Rough figures, taken from calculations and perturbed at random

When La on Zr's site next to La on Zr's site in monoclinic ZrO2 is calculated with approximate HSE06, the binding energy with the Fermi level at the conduction band's bottom is 0.12 eV.
We ran approximate HSE06 on the F_N-F_N complex in wurtzite GaN (space group P63mc) and found that its binding energy of the +2 complex is 1.13 eV.
When C at a site normally held by Al in the first coordination shell of C at a site normally held by Al in alpha-Al2O3 is calculated with approximate HSE06 (remark: C_Al–C_Al(-6) may not be converged; the host may rearrange around C_Al(-3)), the binding energy (positive if they attract) (Fermi level at the conduction band's bottom) is 3.05 eV.
When a single C atom replacing O paired with C substituting for O at nearest-neighbour distance in bixbyite In2O3 is calculated with approximate HSE06 (remark: C_O–C_O(+8) is lower with its parts further apart; C_O–C_O(+8) may not be converged; C_O(+6) may not be converged; a level of C_O–C_O may be missing), the equilibrium binding energy at the host's own trapped hole's level is -9.23 eV.
When N on C's site next to O on C's site in 3C-SiC is calculated with approximate HSE06, the energy lowering upon pairing, N_C(+1) + O_C(0) → N_C–O_C(+1) is -0.03 eV.
When a vacancy of Hf next to a vacancy of O in polar orthorhombic HfO2 is calculated with approximate HSE06 (remark: the host may rearrange around v_Hf–v_O(+2); a lower state of v_Hf–v_O(+2) may be missing; v_Hf(0) can rearrange into a lower defect; the host may rearrange around v_Hf(0); v_Hf can rearrange into a lower defect), the binding energy evaluated at the host's own trapped hole's level is 1.49 eV.
We ran approximate HSE06 on substitutional Hf on the Ga site in the first coordination shell of substitutional Ca on the Ga site in beta-Ga2O3 (space group C2/m) and found that its binding energy, neutral complex from neutral partners is 4.35 eV.
We ran approximate HSE06 on N on O's site next to interstitial H in rock-salt MgO and found that its binding energy (Fermi level at mid-gap) is 2.48 eV.
We ran approximate HSE06 on the nearest-neighbour pair of substitutional Zr on the Y site and the O monovacancy in cubic Y2O3 and found that its E_B (neutral) is 0.48 eV.
When the 1NN complex of La on the Zr sublattice with the Sc-on-Hf substitution in Hf0.5Zr0.5O2 in hafnia's polar orthorhombic form, with Hf and Zr in alternate (001) planes is calculated with approximate HSE06 (remark: the host may rearrange around La_Zr–Sc_Hf(+2); the host may rearrange around La_Zr(+1); the host may rearrange around Sc_Hf(+1)), the binding energy associated with La_Zr(+1) + Sc_Hf(+1) → La_Zr–Sc_Hf(+2) is 1.39 eV.
We ran approximate HSE06 on carbon substituting for germanium paired with sulfur on the germanium site in diamond-cubic Ge and found that its binding energy (positive if they attract) (C_Ge(0) + S_Ge(0) → C_Ge–S_Ge(0)) is 0.52 eV.
When C on N's site next to Zr on Al's site in wurtzite AlN is calculated with approximate HSE06, the binding energy (positive if they attract) (C_N(0) + Zr_Al(+1) → C_N–Zr_Al(+1)) is 0.33 eV.